Surrogate-model predictions

Formula  Space group  Case  Method  Migration barrier [eV]
ZrO2  P21/c  Al_i migration, monoclinic, charge state +1  ML-estimated r2SCAN  2.51
CdTe  F-43m  I_i migration, zinc-blende, charge state -1  surrogate HSE06  0.85